Machine-learning estimates for possibly hypothetical materials (not first-principles results)

KBi₂Sb₂Mo₁₄ (space group R3m), (112̄0) slab / ML-DFT-r2SCAN / E_surf: 1.61 J/m^2
Sr2Te2Se6 (space group P1) / ML-r²SCAN+rVV10 / isotopically pure average lattice thermal conductivity at 300 K (r2SCAN, BTE): 0.48 W/mK
2L-Zr₂TlTe₄ / ML-r²SCAN+rVV10 (remark: this method failed a lab check) / separation work: 0.343 J/m^2
crystalline Re₃Ti electrode on SiO₂ / ML-DFT-r2SCAN (remark: a learned potential made the glass; this method failed a lab check) / EWF: 4.34 eV